cubic PbTiO3 (110) on hexagonal MoTe2 (0001)
functional: ML-r²SCAN+rVV10
remark: this method failed a lab check
work of separation W_sep: 0.39 J m⁻²

Li4P2O7 [Pmn21], O migration by the vacancy mechanism, charge: 3, path: the easiest
functional: ML-HSE06 on a learned potential's paths
migration energy barrier: 0.83 eV

orthorhombic CsSe3TbZn [Cmcm, #63], F_Se, at the allowed chemical potentials that minimize its formation energy
functional: ML-r²SCAN+rVV10 with HSE06 band edges
remark: further charges may be stable
midgap formation energy: 1.14 eV

amorphous Hf49Al18Y17La16 oxide
functional: ML-r²SCAN with HSE06's shift
remark: a learned potential made the glass; this method failed a lab check
estimated optical band gap Eg from the Tauc plot: 5.60 eV

CaAl2/Ge (110)
functional: ML-r²SCAN
interfacial energy γ: 0.11 J m⁻²

a-Si28.1Ca12.6O40.3N19
functional: ML-r²SCAN+rVV10
remark: a learned potential made the glass
material density: 2.79 g/cm^3

a-Si24.1B16.8O30.8N28.4
functional: ML-r²SCAN
remark: a learned potential made the glass
dielectric constant κ (static): 5.14

monoclinic Al5Am6Er3FrS23 [C2/m, #12]
functional: ML-HSE
remark: 4f levels left out
estimated E_gap: 0.00 eV